crystal & space group & case & functional & result \\
\hline
Co & P63/mmc & dilute Zr solute & ML-r²SCAN & solution energy E$_{sol}$ (elemental solute reference) 0.28 eV \\
SrLaMnTaO6 & Pc & - & ML-r2SCAN+U and HSE06 & static k value 27.0 \\
Sn$_3$Na$_4$S$_8$ & C2/c, monoclinic & (110) surface plane & ML-r²SCAN & VBM depth below vacuum 5.50 eV \\
In$_2$Mg$_3$Ba$_4$ & R$\bar{3}$m, rhombohedral & - & ML-r²SCAN & bulk modulus B$_0$ 20.1 GPa \\